{"formula": "tetragonal HfYN", "sg": "I4_1md", "xc": "ML-r²SCAN, quasi-harmonic to first order", "αV/3 at room temperature (r2SCAN) [×10⁻⁶ K⁻¹]": 6}